Approximate values: calculated results with some random noise added.

Method: approximate r2SCAN meta-GGA; property: energy barrier for migration along [1 0 0]; structure: vacancy-assisted diffusion of substitutional Ru on Ni sites in nickel monosilicide (#62, orthorhombic); value: 2.82 eV.
This section concerns the Al–Y complex (Al(Ge)–Y(Ge)) in α-quartz germanium(IV) oxide (#152) (remark: Al_Ge–Y_Ge can rearrange into a lower defect; the host may rearrange around Al_Ge–Y_Ge(+2)), whose (0/+2) defect level below the bottom of the conduction band in approximate HSE06 hybrid DFT is about 5.3 eV.
The approximate r2SCAN+rVV10 with HSE06 band edges value of the barrier height for electrons going from GeSe to HfS2 for 1L-HfS2/1L-GeSe (remark: unreliable, as it has next to no gap) is about -1.2 eV.
Note on F on O's site in cubic Sc2O3 (Ia-3): (−1/0) defect level below the bottom of the conduction band with approximate HSE06 hybrid DFT is about 0.4 eV.
What does approximate r2SCAN meta-GGA give for the vacancy formation energy (Evf) of vacancy-assisted diffusion of substitutional Ru on Ni sites in nickel (#225, fcc)? about 1.45 eV.
Density functional theory with approximate r2SCAN+rVV10 puts the unrelaxed work of separation W_sep for the Rh(100)/single-layer PtSe2 contact at 2.6 J m⁻².
For the free energy change per solute atom on segregation from the bulk to grain boundaries of platinum containing dissolved sulfur at 850 kelvin, approximate r2SCAN meta-GGA yields -1.17 eV.
Applied to the Sc–Ta complex (Sc(Hf)–Ta(Hf)) in m-hafnium(IV) oxide, approximate PBE0 gives the (−1/0) defect level above the top of the valence band as about 5.2 eV.
The approximate HSE06 with spin–orbit coupling data give the barrier height for holes going from Si0.125Ge0.875 to ZnSe for the interface of Ge0.875Si0.125 with ZnSe, pseudomorphic on Ge(110) as 1.37 eV.
